Machine-learning estimates, not calculations

ML-predicted r²SCAN+rVV10 gives PbTi3O7(001) with a HfSe2(0001) overlayer a work of separation W_sep of 0.42 J m⁻².
ML-predicted r²SCAN+rVV10 predicts that ZnSnP2(110) with a rhombohedral BaTiO3(11-20) overlayer has a work of separation W_sep of 1.16 J m⁻².
ML-predicted r²SCAN+rVV10 predicts that P42/mnm ZnF2(110) on Pa-3 MgSe2(110) has a work of separation W_sep of 1.35 J m⁻².
ML-predicted r²SCAN+rVV10 gives NaTmS2(0001) with a SnS(100) overlayer a work of separation W_sep of 0.34 J m⁻².
ML-predicted r²SCAN+rVV10 predicts that I41/amd HfSiO4(110) on Pmmm KAuO2(010) has a work of separation W_sep of 0.32 J m⁻².
ML-predicted r²SCAN+rVV10 predicts that R-3 ZnPtF6(01-12) on C2/c BiO2(11-1) has a work of separation W_sep of 0.23 J m⁻².
ML-predicted r²SCAN+rVV10 gives R-3m NaYS2(10-14) on P4/nmm LaCuOS(102) a work of separation W_sep of 1.06 J m⁻².
ML-predicted r²SCAN+rVV10 predicts that Zr3Te(101) with a NiSb(10-11) overlayer has a work of separation W_sep of 3.02 J m⁻².
ML-predicted r²SCAN+rVV10 predicts that Ta-terminated TaN(10−11) (tungsten carbide type) covered by V(110) (remark: this method has passed no lab check, and failed one on pairs that react) has a work of separation W_sep of 4.71 J m⁻².
ML-predicted r²SCAN+rVV10 gives Pnma Nb2C(201) on Fm-3m Ar(110) (remark: this method failed a lab check: work of separation) a work of separation W_sep of 0.19 J m⁻².
ML-predicted r²SCAN+rVV10 gives PtTe(0001) with a NbP(101) overlayer a work of separation W_sep of 1.14 J m⁻².
ML-predicted r²SCAN+rVV10 gives CdO(100) with a Ni3B(001) overlayer (remark: this method failed a lab check: work of separation) a work of separation W_sep of 2.68 J m⁻².
ML-predicted r²SCAN+rVV10 gives TaN(110) (rock salt type) covered by Sr(001) (remark: this method has passed no lab check, and failed one on pairs that react) a work of separation W_sep of 2.48 J m⁻².
ML-predicted r²SCAN+rVV10 gives TcP3(100) with a Mo2N(001) overlayer (remark: this method failed a lab check: work of separation) a work of separation W_sep of 2.72 J m⁻².
ML-predicted r²SCAN+rVV10 gives B-terminated aluminium diboride-structured TaB2(0001) covered by Ba(110) (remark: this method has passed no lab check, and failed one on pairs that react) a work of separation W_sep of 2.59 J m⁻².
ML-predicted r²SCAN+rVV10 gives NdZn(100) with a PdHg(110) overlayer a work of separation W_sep of 2.52 J m⁻².
ML-predicted r²SCAN+rVV10 predicts that LuNbO4(110) with a Li(100) overlayer (remark: this method failed a lab check: work of separation) has a work of separation W_sep of 1.34 J m⁻².
ML-predicted r²SCAN+rVV10 gives TiSi2(111) [Fddd] with a PdGa(100) overlayer a work of separation W_sep of 1.99 J m⁻².
ML-predicted r²SCAN+rVV10 predicts that CuInTe2(001) with a Co2Al9(001) overlayer (remark: this method failed a lab check: work of separation) has a work of separation W_sep of 1.76 J m⁻².
ML-predicted r²SCAN+rVV10 gives Nb2Se(100) with a NiSi2(110) overlayer a work of separation W_sep of 1.99 J m⁻².
ML-predicted r²SCAN+rVV10 predicts that P63/mmc V2AlC(0001) on R-3m KPrO2(10-14) (remark: this method failed a lab check: work of separation) has a work of separation W_sep of 0.95 J m⁻².
ML-predicted r²SCAN+rVV10 predicts that tetragonal HfO2(101) with a ZrTe2(0001) overlayer (remark: this method failed a lab check: work of separation) has a work of separation W_sep of 0.3 J m⁻².
ML-predicted r²SCAN+rVV10 predicts that InNbO4(110) with a cubic ZnS(110) overlayer has a work of separation W_sep of 1.22 J m⁻².
ML-predicted r²SCAN+rVV10 gives LiF(100) with a Na2O(110) overlayer a work of separation W_sep of 0.57 J m⁻².